# Values estimated by a neural network

monolayer MoTe2 on Mo(111)
functional: ML-r2SCAN+rVV10 with HSE06 band edges
remark: this method failed a lab check
electron barrier height: 0.63 eV

FeCoGaAl (space group #119), (001) facet
functional: ML-r²SCAN
work function Φ: 4.19 eV